Surrogate-model predictions

{"formula": "monoclinic HfO2", "case": "extra, interstitial Na atom beside an extra, interstitial F atom", "xc": "ML-predicted HSE06", "binding energy for all-neutral constituents [eV]": 4.9}
{"formula": "rutile SnO2", "case": "interstitially diffusing Pd with charge +3", "xc": "ML-predicted HSE06", "activation energy for migration [eV]": 0.93}
{"formula": "alpha-Al2O3", "sg": "R-3c", "case": "complex of Zn in place of one Al atom and interstitial Li", "xc": "ML-predicted HSE06", "remark": "shallow levels aren't counted", "transition level above valence band (+1/0) [eV]": 0.59}
{"formula": "HfZrO4", "sg": "Pc", "case": "single In atom replacing Hf directly beside a vacancy left by a missing Hf atom, an ordered alloy", "xc": "surrogate HSE06", "binding energy, neutral complex from neutral partners [eV]": 0.82}
{"formula": "ZrO2", "case": "interstitial Ta atoms in the +2 charge state, tetragonal", "xc": "ML-estimated r2SCAN", "migration barrier [eV]": 2.27}
{"formula": "germanium", "case": "H_i-Ni_i pair", "xc": "ML-estimated HSE06", "E_B (neutral) [eV]": 0.47}
{"formula": "zinc-blende ZnTe", "case": "complex of Sb in place of one Zn atom and an Y atom occupying a Zn site", "xc": "surrogate HSE06", "remark": "shallow levels aren't counted", "transition level for +1/0 relative to the VBM [eV]": 1.1}
{"formula": "hexagonal La2O3", "case": "P on the O site paired with a O vacancy, q = +1", "xc": "ML-estimated HSE06", "migration barrier [eV]": 1.45}
{"formula": "β-Ga2O3", "sg": "C2/m", "case": "Mg on Ga's site next to interstitial vanadium (V, which isn't a vacancy)", "xc": "estimated hybrid DFT (HSE06)", "remark": "shallow levels aren't counted", "(+/0) CTL above the VBM [eV]": 3.62}
{"formula": "4H-SiC", "case": "Sn on C's site next to interstitial N", "xc": "ML-predicted HSE06", "binding energy when E_F lies at the valence band's top [eV]": 0.19}
{"formula": "zinc-blende InP", "sg": "F-43m", "case": "single Ag atom replacing In paired with the N_P substitutional defect at nearest-neighbour distance", "xc": "ML-HSE06", "complex binding energy with E_F at mid-gap [eV]": 0.21}
{"formula": "β-Si3N4", "case": "Ca replacing a Si atom next to Ge in place of one Si atom", "xc": "ML-HSE06", "remark": "shallow levels aren't counted", "ε(-2/-4) − E_V [eV]": 5.38}
{"formula": "zinc-blende ZnSe", "case": "H interstitial beside a Cr interstitial", "xc": "ML-estimated HSE06", "binding energy (positive if they attract) (Cr_i(+2) + H_i(+1) → Cr_i–H_i(+3)) [eV]": -0.61}
{"formula": "wurtzite GaN", "case": "F on N's site next to Sn on Ga's site", "xc": "ML-predicted HSE06", "E_B (neutral) [eV]": 1.11}
{"formula": "GaP", "case": "vacancy-mediated Te_P (V_P partner), q = -2, zinc-blende", "xc": "ML-predicted r2SCAN", "migration energy [eV]": 3.3}
{"formula": "fluorite CaF2", "case": "C_Ca-Si_Ca complex", "xc": "ML-predicted HSE06", "fixed-charge binding energy for C_Ca(-4) + Si_Ca(0) → C_Ca–Si_Ca(-4) [eV]": 3.17}
{"formula": "bixbyite In2O3", "sg": "Ia-3", "case": "H_i-Li_i complex", "xc": "ML-HSE06", "binding energy (attraction positive) for H_i(+1) + Li_i(+1) → H_i–Li_i(+2) [eV]": -0.22}
{"formula": "In0.5Ga0.5As, with In and Ga in alternate (001) planes (the real alloy is mostly random)", "case": "substitutional boron on the indium sublattice paired with a beryllium interstitial", "xc": "ML-predicted HSE06", "binding energy for E_F pinned at the valence band's top [eV]": 0.24}
{"formula": "hexagonal BN", "case": "Mg occupying one B site with C at an interstitial site as its nearest neighbour", "xc": "estimated HSE06", "remark": "shallow levels aren't counted", "-2/-3 level relative to the VBM [eV]": 5.09}
{"formula": "wurtzite AlN", "case": "tellurium at a nitrogen site paired with substitutional tungsten on the aluminum sublattice", "xc": "estimated HSE06", "reaction energy gain for Te_N(0) + W_Al(-2) → Te_N–W_Al(-2) [eV]": 2.51}
{"formula": "diamond cubic Si", "case": "nearest-neighbor pair of an extra, interstitial nickel atom and an extra, interstitial hydrogen atom", "xc": "ML-predicted HSE06", "binding energy of the complex formed via H_i(-1) + Ni_i(0) → H_i–Ni_i(-1) [eV]": 0.6}
{"formula": "rhombohedral yttrium oxide fluoride", "case": "interstitial vanadium diffusion, +2 charge state", "xc": "ML-predicted HSE06", "migration barrier [eV]": 2.04}
{"formula": "wurtzite BeO", "case": "Si on Be's site next to interstitial N", "xc": "ML-estimated HSE06", "binding energy (positive if they attract) (Fermi level at the valence band's top) [eV]": -3.02}
{"formula": "rutile GeO2", "sg": "P42/mnm", "case": "nearest-neighbor pair of As in place of one O atom and Al substituting for Ge", "xc": "ML-HSE06", "binding energy (attraction positive) for Al_Ge(-1) + As_O(+3) → Al_Ge–As_O(+2) [eV]": 1.71}